Crystal & Symmetry & Method & Remark & Predicted absorption edge offset above Eg [eV] \\
\hline
Cu₂ScAlO₄ & P3̄m1, trigonal & ML-r2SCAN shifted to the HSE06 gap & - & 0.504 \\
MgNb(BO₃)₂ & R3̄, rhombohedral & ML-r2SCAN shifted to the HSE06 gap & - & 0.056 \\
LiYI₄ & P2/m, monoclinic & ML-r2SCAN shifted to the HSE06 gap with spin–orbit coupling & - & 0.668 \\
Tl₂In₄Te₉S₆ & I4/m, tetragonal & ML-r2SCAN+rVV10 shifted to the HSE06 gap & - & 0.248 \\
Tl2As4S7 & P21/c & ML-r2SCAN+rVV10 shifted to the HSE06 gap & - & 0.171 \\
Cs2CdZn2Se4 & C2/m & ML-r2SCAN+rVV10 shifted to the HSE06 gap & - & 0.466 \\
Bi5Sb(PO4)6 & P1 & ML-r2SCAN+U shifted to the HSE06 gap & - & 0.130 \\
C₂H₆N₂O & P1̄, triclinic & ML-r2SCAN+rVV10 shifted to the HSE06 gap & - & 0.142 \\
CoSiF6·6H2O & P-1 & ML-r2SCAN+U shifted to the HSE06 gap & - & 1.741 \\
Ag2HgSiSe2S2 & Fmm2 & ML-r2SCAN+rVV10 shifted to the HSE06 gap & - & 0.225 \\
FrVO₃ & Pbcm, orthorhombic & ML-r2SCAN shifted to the HSE06 gap & - & 0.054 \\
C₅Li₁₁ClO & P1̄, triclinic & ML-r2SCAN+rVV10 shifted to the HSE06 gap & - & 0.211 \\
Sr₂Al₃F₁₁ & I4/mcm, tetragonal & ML-r2SCAN shifted to the HSE06 gap & - & 0.616 \\
CaCdBr₄ & C2/m, monoclinic & ML-r2SCAN+rVV10 shifted to the HSE06 gap & - & 0.157 \\
RbAuS & Cmcm, orthorhombic & ML-r2SCAN+rVV10 shifted to the HSE06 gap & - & 0.474 \\
Cl(HF₂)F₄ & C2, monoclinic & ML-r2SCAN+rVV10 shifted to the HSE06 gap & - & 0.088 \\
Cd2TeBr3 & P21/c & ML-r2SCAN+rVV10 shifted to the HSE06 gap & - & 0.202 \\
Ba₆Bi₂AsN & P2₁/c, monoclinic & ML-r2SCAN+rVV10 shifted to the HSE06 gap & - & 0.167 \\
NZnMnF₆ & P312, trigonal & ML-r2SCAN+U shifted to the HSE06 gap & - & 0.078 \\
SnSi4O9 & C2 & ML-r2SCAN shifted to the HSE06 gap & - & 0.104 \\
Pa₆BBr₁₅ & I4mm, tetragonal & ML-r2SCAN+rVV10 shifted to the HSE06 gap & - & 0.029 \\
Li2ZnMo2O8 & R3 & ML-r2SCAN+U shifted to the HSE06 gap & - & 0.090 \\
Mg₄Cu₇Si₄AgS₄O₁₂ & P2, monoclinic & ML-r2SCAN shifted to the HSE06 gap & - & 0.384 \\
Rb2GeO3 & Pnma & ML-r2SCAN shifted to the HSE06 gap & - & 0.310 \\
C35H24Ge2O14Al2 & P-1 & ML-r2SCAN+rVV10 shifted to the HSE06 gap & - & 0.034 \\
RbInPaCl₆ & P3̄1c, trigonal & ML-r2SCAN+rVV10 shifted to the HSE06 gap & - & 1.449 \\
MgMn2(CrO4)2 & C2/c & ML-r2SCAN+U shifted to the HSE06 gap & - & 0.097 \\
Sr₄La₂SmTa₂BO₁₅ & P1̄, triclinic & ML-r2SCAN shifted to the HSE06 gap & 4f levels left out & 0.243 \\
KAg₂YCl₆ & R3, rhombohedral & ML-r2SCAN+rVV10 shifted to the HSE06 gap & - & 0.620 \\
RbKPtO2 & Imm2 & ML-r2SCAN+rVV10 shifted to the HSE06 gap & - & 0.509 \\
BiGeSbO₆ & P312, trigonal & ML-r2SCAN shifted to the HSE06 gap with spin–orbit coupling & - & 0.303 \\
Li4Sc4Te6SeS & I-4 & ML-r2SCAN+rVV10 shifted to the HSE06 gap & - & 0.398 \\